RT ML-estimated elastic stiffness constant C33 of B$_2$CCo$_2$Y: 202 GPa